Surrogate-model predictions

ML-predicted DFT-HSE06 run on 4H-SiC (space group P6_3mc), Cu–Cl complex (Cu_i–Cl_C) (remark: shallow levels aren't counted) finished: transition level above valence band (0/-1) = 3.07 eV
surrogate DFT-HSE06 run on monoclinic HfO2 (space group P2_1/c), Co–La complex (Co_i–La_Hf) finished: binding energy (positive if they attract) (La_Hf(-1) + Co_i(+1) → La_Hf–Co_i(0)) = 0.51 eV
ML-DFT-r2SCAN run on wurtzite GaN, Si interstitial migration, charge state 0 finished: migration barrier = 1.2 eV
estimated DFT-HSE06 run on diamond-cubic Si, Ti interstitial migration, charge state -1 finished: migration barrier = 1.79 eV
ML-predicted DFT-HSE06 run on zinc-blende AlAs (space group F-43m), Se–B complex (SeAs–BAl) (remark: shallow levels aren't counted) finished: transition level above valence band (+1/0) = 2.06 eV
ML-DFT-HSE06 run on quartz (SiO2) (space group P3_221), Be–Lu complex (Be_i–Lu_Si) (remark: shallow levels aren't counted) finished: transition level below conduction band (+2/+1) = 7.76 eV
ML-predicted DFT-HSE06 run on β-Ga2O3, Si–P complex (SiGa–PO) (remark: shallow levels aren't counted) finished: transition level below conduction band (+7/+6) = 4.1 eV
surrogate DFT-HSE06 run on HfSiO4 (space group I41/amd), Ge on Hf's site next to Zr on Hf's site finished: binding energy (positive if they attract) (Fermi level at the conduction band's bottom) = -0.35 eV